These calculated values have been blurred a little, so none is exact

Task: estimate the approximate HSE06 result for the V_N-O_N associate in aluminum nitride (AlN).
Answer: binding energy (energy cost of separating the pair) for O_N (q = +1) + V_N (q = +1) → (O_N–V_N) (q = +2) -0.23 eV

Q: What does approximate HSE06 give for C on O's site next to Sc on Hf's site in HfZrO4 (Pc) (an ordered alloy)?
A: The binding energy (energy cost of separating the pair) for C_O (q = +2) + Sc_Hf (q = -1) → (C_O–Sc_Hf) (q = +1) is 0.93 eV.